A fitted model's guesses

ML-r²SCAN+rVV10 with HSE06 band edges run on V2MoO8 (010)/Zr2N2S (0001) heterointerface finished: valence offset (film less substrate) = -1.37 eV
an ML model of the study of adsorption in HSE06+D4 (starting from r²SCAN+rVV10's structures) run on (1 0 0) Ag2BeSiTe2Se2 surface (C2, #5) finished: adsorption energy of S by HSE06+D4 = 0.38 eV
ML-r²SCAN+U run on Sr2Mn2AlH11 (R-3, #148) finished: mean electron effective mass = 2.52 m_e
an ML model of a dielectric-dependent hybrid with spin–orbit coupling run on Sr0.5Ba0.5ZrO3/LaIn0.25Al0.75O3 grown on BaTiO3(001) (remark: this method failed a lab check) finished: hole barrier from the first layer into the second = -0.40 eV
ML-HSE06 run on LiMgH3 (R-3) finished: estimated band gap = 4.78 eV
ML-r2SCAN run on film of Hf3Ge2 on indium phosphide (001) finished: interface energy = 0.07 J/m²
ML-r2SCAN run on K7CuSi8 (Pa-3, #205), 300 K finished: isotopically pure lattice thermal conductivity = 0.48 W/(m K)
ML-RPBE run on (1 1 0) CoThTe surface (F-43m, #216) finished: adsorption energy of H by RPBE = -0.70 eV
ML-r²SCAN+rVV10 run on Pa5SnTe4 (I4/m), (110) surface finished: surface energy = 0.98 J/m2
ML-r2SCAN run on Ti8Nb2CuIr6Pt2 (Pmmm) finished: formation energy = -0.81 eV/atom
ML-r²SCAN+rVV10 with HSE06 band edges run on Ag2CdSiTeSe3 (Cm), Si vacancy, in the growth that favours it most (remark: further charges may be stable) finished: formation energy with Fermi level in mid gap = 2.04 eV
ML-r²SCAN+rVV10 run on glassy lanthanum hafnium bismuth oxide (Hf/(La+Hf+Bi) = 0.4, Bi/(La+Hf+Bi) = 0.15) (remark: a learned potential made the glass) finished: Young's modulus = 90 GPa
ML-r2SCAN run on Co4C5 (P21/m, #11) finished: plasma frequency = 2.59 eV
ML-r2SCAN run on TiIr on H-terminated diamond(110) finished: interface energy = 1.02 J/m²
ML-r2SCAN run on Bi15ScO24 (Pm), (011) surface finished: surface energy = 0.45 J/m2
ML-r²SCAN+U run on Ca2RhVO6 (P21/c, #14) finished: shear modulus = 91 GPa
ML-r²SCAN+rVV10 run on LiCd2AlS4 (P21, #4) finished: formation energy = -1.12 eV/atom
ML-r²SCAN+U run on Ca2TaVF10 (P63/mmc, #194) finished: mean electron effective mass = 12.4 m_e
ML-r2SCAN run on Ba2Pd6ZnGe (C2/m) finished: plasma frequency = 2.86 eV
ML-r2SCAN run on Co (Fm-3m, #225), dilute-limit Si incorporation finished: heat of solution from its element = -1.11 eV
ML-r²SCAN with HSE06 band edges run on alumotantite (AlTaO4), O-site Br (Br_O) (remark: further charges may be stable) finished: transition level above valence band (+1/0) = 4.51 eV
ML-r2SCAN run on Ru (P63/mmc, #194), dilute-limit Ti incorporation finished: heat of solution from its element = -1.09 eV
ML-r2SCAN run on SrNb2O6 (C2/c, #15) (remark: without LO-TO splitting) finished: highest zone-center phonon frequency = 864 cm-1
ML-r2SCAN run on SrPd4Pt2 (I4/mmm, #139) finished: bulk modulus = 146 GPa
ML-r2SCAN run on (1 1 1) ZrSc4As3S2O3 surface (Cmcm, #63) finished: work function = 4.10 eV
ML-r²SCAN+U+rVV10 run on PdTi2S4 (C2/m, #12) finished: formation energy = -1.26 eV/atom
ML-r²SCAN+rVV10 run on Na3SnHg2As2Au4 (R-3m, #166) finished: estimated band gap = 0.00 eV
ML-r²SCAN with HSE06's shift run on amorphous Si25Ge7S56Te12 (remark: a learned potential made the glass; this method failed a lab check) finished: estimated Tauc gap = 1.89 eV
ML-r2SCAN run on glassy aluminum germanium oxide (Al0.79Ge0.21O1.605) (remark: a learned potential made the glass) finished: formation energy = -2.88 eV/atom
ML-PBEsol run on TaCoB (Pnma, #62) finished: formation energy = -0.71 eV/atom
ML-r2SCAN run on Zn2SiO4 (Pbca, #61) finished: static dielectric constant = 7.6
ML-r²SCAN+rVV10 run on Ba12Sb3PtSe2N2 (P1, #1) finished: bulk modulus = 31.0 GPa